A fitted model's guesses for known or invented materials (not first-principles results).

[ML-r2SCAN+rVV10] Y6P2ON (Fm-3m): interband ε2 at 1.5 eV = 12.2